Estimates, from a fitted model

For each compound: ML-estimated E_g [electron volts]; ML-estimated Debye temperature [K]; ML-estimated thermal conductivity [W m⁻¹ K⁻¹]; ML-estimated Vickers hardness [gigapascals]
LiHoMo6Se9S5: 0.76 260 2.24 4.1
Nd5O9: 4.4 380 3.64 6.5
LiH6ClO6: 7.2 360 0.92 0.8
BiI0.17Cl0.83: 0.50 120 0.65 0.68
NbAsO5: 3.8 440 5.8 6.9
Zn0.84Hg0.16Te: 1.5 200 1.88 1.1
Tm2P3N7: 4.2 580 8.1 14
AgVN2: 1.2 380 6.7 6.6